Values estimated by a neural network for known or invented materials (not simulated directly):

[ML-r2SCAN with HSE06 band edges] orthorhombic AlSiP3 (Pnma), N_{P} defect (remark: further charges may be stable): acceptor ionization energy (0/−1) = 1.03 eV
[ML-HSE06] orthorhombic Ba2ZnSb2 (Ibam), Li_{Zn} defect (remark: further charges may be stable): acceptor ionization energy (0/−1) = 0.01 eV
[ML-r2SCAN+rVV10 with HSE06 band edges] MgCd2ZnS4 (I-42m), S vacancy (remark: further charges may be stable): acceptor ionization energy (0/−1) = 3.01 eV
[ML-HSE06] orthorhombic FrGdCdTe3 (Pnma), Gd_{Fr} defect (remark: further charges may be stable): acceptor ionization energy (0/−1) = 2.05 eV